{"formula": "film of crystalline Cu₃Zr on a-HfO₂, interfacial oxygen 2 nm⁻²", "xc": "ML-r²SCAN", "remark": "a learned potential made the glass; this method failed a lab check", "effective work function (EWF) [eV]": 3.9}
{"formula": "film of crystalline Nb₃Pd on a-Al₂O₃, interfacial oxygen 4.5 nm⁻²", "xc": "ML-r²SCAN", "remark": "a learned potential made the glass; this method failed a lab check", "effective work function (EWF) [eV]": 4.2}
{"formula": "film of Ru₃Cd on a-Al₂O₃", "xc": "ML-r²SCAN", "remark": "a learned potential made the glass; this method failed a lab check", "effective work function (EWF) [eV]": 4.1}
{"formula": "film of Pb₃W on a-HfO₂", "xc": "ML-r²SCAN", "remark": "a learned potential made the glass; this method failed a lab check", "effective work function (EWF) [eV]": 4.1}
{"formula": "film of crystalline HfLu on a-ZrO₂, interfacial oxygen 7 nm⁻²", "xc": "ML-r²SCAN", "remark": "a learned potential made the glass; this method failed a lab check", "effective work function (EWF) [eV]": 3.4}
{"formula": "In3Cu on amorphous ZrO2", "xc": "ML-r²SCAN", "remark": "a learned potential made the glass; this method failed a lab check", "effective work function (EWF) [eV]": 4.0}
{"formula": "film of crystalline V₃ZrN₄ on a-ZrO₂", "xc": "ML-r²SCAN", "remark": "a learned potential made the glass; this method failed a lab check", "effective work function (EWF) [eV]": 3.7}
{"formula": "film of Mo₃Ru on a-SiO₂", "xc": "ML-r²SCAN", "remark": "a learned potential made the glass; this method failed a lab check", "effective work function (EWF) [eV]": 4.1}
{"formula": "film of crystalline MoLuN₂ on a-Al₂O₃, interfacial oxygen 7 nm⁻²", "xc": "ML-r²SCAN", "remark": "a learned potential made the glass; this method failed a lab check", "effective work function (EWF) [eV]": 5.0}
{"formula": "film of AgAl on a-HfO₂", "xc": "ML-r²SCAN", "remark": "a learned potential made the glass; this method failed a lab check", "effective work function (EWF) [eV]": 3.5}
{"formula": "film of crystalline Nb₃VN₄ on a-HfO₂", "xc": "ML-r²SCAN", "remark": "a learned potential made the glass; this method failed a lab check", "effective work function (EWF) [eV]": 3.7}
{"formula": "film of Rh₃Ag on a-ZrO₂", "xc": "ML-r²SCAN", "remark": "a learned potential made the glass; this method failed a lab check", "effective work function (EWF) [eV]": 4.4}
{"formula": "Cr3V on amorphous HfO2", "xc": "ML-r²SCAN", "remark": "a learned potential made the glass; this method failed a lab check", "effective work function (EWF) [eV]": 3.9}
{"formula": "film of Pd₃Ta on a-HfSiO₄, interfacial oxygen 2 nm⁻²", "xc": "ML-r²SCAN", "remark": "a learned potential made the glass; this method failed a lab check", "effective work function (EWF) [eV]": 4.8}
{"formula": "crystalline Co3Zn on amorphous ZrO2 with 4.5 O/nm² between them", "xc": "ML-r²SCAN", "remark": "a learned potential made the glass; this method failed a lab check", "effective work function (EWF) [eV]": 4.8}
{"formula": "film of MoMg on a-HfSiO₄", "xc": "ML-r²SCAN", "remark": "a learned potential made the glass; this method failed a lab check", "effective work function (EWF) [eV]": 3.7}
{"formula": "Pt3Os on amorphous HfO2 with 2 O/nm² between them", "xc": "ML-r²SCAN", "remark": "a learned potential made the glass; this method failed a lab check", "effective work function (EWF) [eV]": 5.3}
{"formula": "largely disordered La3Mo on amorphous HfSiO4", "xc": "ML-r²SCAN", "remark": "a learned potential made the glass; this method failed a lab check", "effective work function (EWF) [eV]": 3.6}
{"formula": "film of MgNb on a-HfO₂", "xc": "ML-r²SCAN", "remark": "a learned potential made the glass; this method failed a lab check", "effective work function (EWF) [eV]": 3.3}
{"formula": "film of Cd₃Al on a-ZrO₂", "xc": "ML-r²SCAN", "remark": "a learned potential made the glass; this method failed a lab check", "effective work function (EWF) [eV]": 3.7}
{"formula": "film of largely disordered La₃Hf on a-HfO₂, interfacial oxygen 4.5 nm⁻²", "xc": "ML-r²SCAN", "remark": "a learned potential made the glass; this method failed a lab check", "effective work function (EWF) [eV]": 3.3}
{"formula": "film of WSi on a-HfO₂", "xc": "ML-r²SCAN", "remark": "a learned potential made the glass; this method failed a lab check", "effective work function (EWF) [eV]": 4.0}
{"formula": "film of MgZr on a-SiO₂", "xc": "ML-r²SCAN", "remark": "a learned potential made the glass; this method failed a lab check", "effective work function (EWF) [eV]": 3.4}
{"formula": "crystalline MoWC2 on amorphous ZrO2", "xc": "ML-r²SCAN", "remark": "a learned potential made the glass; this method failed a lab check", "effective work function (EWF) [eV]": 4.2}
{"formula": "film of CoPd on a-SiO₂", "xc": "ML-r²SCAN", "remark": "a learned potential made the glass; this method failed a lab check", "effective work function (EWF) [eV]": 4.6}
{"formula": "film of largely disordered MoRu on a-ZrO₂, interfacial oxygen 2 nm⁻²", "xc": "ML-r²SCAN", "remark": "a learned potential made the glass; this method failed a lab check", "effective work function (EWF) [eV]": 4.3}
{"formula": "CuZn on amorphous Al2O3", "xc": "ML-r²SCAN", "remark": "a learned potential made the glass; this method failed a lab check", "effective work function (EWF) [eV]": 3.9}
{"formula": "film of crystalline Hf₃VN₄ on a-ZrO₂, interfacial oxygen 7 nm⁻²", "xc": "ML-r²SCAN", "remark": "a learned potential made the glass; this method failed a lab check", "effective work function (EWF) [eV]": 4.2}
{"formula": "film of Ba₃Ca on a-HfO₂", "xc": "ML-r²SCAN", "remark": "a learned potential made the glass; this method failed a lab check", "effective work function (EWF) [eV]": 3.2}
{"formula": "film of Pt₃Rh on a-ZrO₂, interfacial oxygen 2 nm⁻²", "xc": "ML-r²SCAN", "remark": "a learned potential made the glass; this method failed a lab check", "effective work function (EWF) [eV]": 5.4}
{"formula": "film of crystalline Al₃Ta on a-ZrO₂", "xc": "ML-r²SCAN", "remark": "a learned potential made the glass; this method failed a lab check", "effective work function (EWF) [eV]": 3.7}
{"formula": "film of crystalline Mo₃YN₄ on a-Al₂O₃", "xc": "ML-r²SCAN", "remark": "a learned potential made the glass; this method failed a lab check", "effective work function (EWF) [eV]": 3.5}